| Formula | Symmetry | System | Theory | Remark | Result |
|---|---|---|---|---|---|
| R-3m Sr3V2O8(01-12) on Ia-3 Sc2O3(110) | - | - | ML-r²SCAN+rVV10 with HSE06 band edges | - | valence-band offset (film minus the substrate) -0.68 eV |
| tetragonal BaPbK$_2$F$_8$ | I$\bar{4}$m2 | - | ML-r2SCAN | - | formation energy from the elements -3.01 eV/atom |
| non-crystalline Sb$_{0.43}$P$_{0.21}$Te$_{0.36}$ | - | - | ML-r²SCAN with HSE06's shift | a learned potential made the glass; this method failed a lab check | predicted Tauc optical gap 0.44 eV |
| tetragonal Ga$_2$TeSe$_2$ | I4$_1$md | substitutional N impurity at the Te site | ML-r²SCAN+rVV10 with HSE06 band edges | further charges may be stable | transition level ε(+1/0) measured from the VBM 0.24 eV |
| non-crystalline Fe$_{0.64}$N$_{0.36}$ (2.645 g/cm3) | - | - | ML-r²SCAN+rVV10 | a learned potential made the glass | energy of formation 0.15 eV/atom |
| Au3GeTe4 | I-42m | (112) surface | ML-r²SCAN+rVV10 | - | electron work function 5.05 eV |
| BaO (110) (rock salt structure) with a NiAl (110) overlayer | - | - | ML-r²SCAN+rVV10 | this method failed a lab check | separation work 1.39 J/m² |
| orthorhombic Mg$_{15}$Hf$_{48}$SnCo$_{16}$ | Fmm2 | - | ML-r2SCAN | - | shear elastic modulus 50 GPa |